Output of a DFT surrogate for real and hypothetical materials (not calculations)

C2/m CuAl(001) on P63/mmc SrCuAs(0001) was studied in ML-r²SCAN+rVV10 with HSE06 band edges (remark: this method failed a lab check), where its n-SBH equals 0.8 eV.
P41212 SiO2(001) covered by P6/mmm YSi2(10-10) was studied in ML-r²SCAN+rVV10 with HSE06 band edges (remark: this method failed a lab check), where its n-SBH equals 3.1 eV.
Cmc21 Mg2PN3(100) covered by Fd-3m Bi2Ru2O7(110) was studied in ML-r²SCAN+rVV10 with HSE06 band edges (remark: this method failed a lab check), where its n-SBH equals 4.0 eV.
Within ML-r²SCAN+rVV10 with HSE06 band edges, Cmcm TiSi2(001) on Pnnm FeSe2(101) (remark: this method failed a lab check) is found to have an n-SBH of 1.0 eV.
Within ML-r²SCAN+rVV10 with HSE06 band edges, P6/mmm LaZn5(10-10) on F-43m BN(110) (remark: this method failed a lab check) is found to have an n-SBH of 2.5 eV.
Within ML-r²SCAN+rVV10 with HSE06 band edges, P43212 SiO2(001) covered by Fm-3m Al(110) (remark: this method failed a lab check) is found to have an n-SBH of 2.9 eV.
Within ML-r²SCAN+rVV10 with HSE06 band edges, Fd-3m C(110) covered by P4/mmm MnGa(110), fit 2 (remark: this method failed a lab check) is found to have an n-SBH of 4.2 eV.
R-3m CuRhO2(01-12) covered by Fm-3m Ag(110) was studied in ML-r²SCAN+rVV10 with HSE06 band edges (remark: this method failed a lab check), where its n-SBH equals 1.1 eV.
Pnma Ni2Si(001) on P4/nmm PbClF(001) was studied in ML-r²SCAN+rVV10 with HSE06 band edges (remark: this method failed a lab check), where its n-SBH equals 0.9 eV.
R3c BaB2O4(11-20) covered by Im-3m Mo(110) was studied in ML-r²SCAN+rVV10 with HSE06 band edges (remark: this method failed a lab check), where its n-SBH equals 2.0 eV.
Within ML-r²SCAN+rVV10 with HSE06 band edges, P-3m1 Ge2Sb2Te5(0001) covered by P42/mnm IrO2(110) (remark: this method failed a lab check) is found to have an n-SBH of 0.2 eV.
Fm-3m YSe(100) on Pmc21 AlGaN2(010) [wurtzite (10-10)] was studied in ML-r²SCAN+rVV10 with HSE06 band edges (remark: this method failed a lab check), where its n-SBH equals 1.7 eV.
Within ML-r²SCAN+rVV10 with HSE06 band edges, Pnma CaZrO3(001) covered by Pm-3n W(111) (remark: this method failed a lab check) is found to have an n-SBH of 1.4 eV.
Pm-3m BaZrO3(110) covered by Cmcm Pd3S(110), fit 2 was studied in ML-r²SCAN+rVV10 with HSE06 band edges (remark: this method failed a lab check), where its n-SBH equals 1.8 eV.
Within ML-r²SCAN+rVV10 with HSE06 band edges, C2/m Sc2Si2O7(110) covered by Pm-3m ZrRu(110) (remark: this method failed a lab check) is found to have an n-SBH of 1.4 eV.
Pm-3m YZn(100) on Fd-3m Si(111), fit 2 was studied in ML-r²SCAN+rVV10 with HSE06 band edges (remark: this method failed a lab check), where its n-SBH equals 0.3 eV.
I-42d ZnSnSb2(100) covered by Fm-3m TiN(100) was studied in ML-r²SCAN+rVV10 with HSE06 band edges (remark: this method failed a lab check), where its n-SBH equals 0.5 eV.
Within ML-r²SCAN+rVV10 with HSE06 band edges, Cmcm Ca3VN3(001) covered by Pm-3m ScAl3(100), fit 3 (remark: this method failed a lab check) is found to have an n-SBH of 0.5 eV.
R-3m MgCN2(01-12) covered by P6/mmm YB2(11-20) was studied in ML-r²SCAN+rVV10 with HSE06 band edges (remark: this method failed a lab check), where its n-SBH equals 1.8 eV.
Within ML-r²SCAN+rVV10 with HSE06 band edges, R-3 Ba2BiSbO6(11-20) covered by Pm-3m NdHg(100) (remark: this method failed a lab check; 4f levels left out) is found to have an n-SBH of 0.6 eV.
Within ML-r²SCAN+rVV10 with HSE06 band edges, Pbcn W2C(101) on Fm-3m MgO(100) (remark: this method failed a lab check) is found to have an n-SBH of 2.7 eV.
Fd-3m Co3O4(100) covered by Im-3m Ir3Ge7(100) was studied in ML-r²SCAN+rVV10 with HSE06 band edges (remark: this method failed a lab check), where its n-SBH equals 1.4 eV.
Within ML-r²SCAN+rVV10 with HSE06 band edges, Fm-3m ZrO2(111) covered by I41md NbAs(001) (remark: this method failed a lab check) is found to have an n-SBH of 1.1 eV.
Within ML-r²SCAN+rVV10 with HSE06 band edges, F-43m InP(100) covered by P4/nmm ZrS(001) (remark: this method failed a lab check) is found to have an n-SBH of 0.2 eV.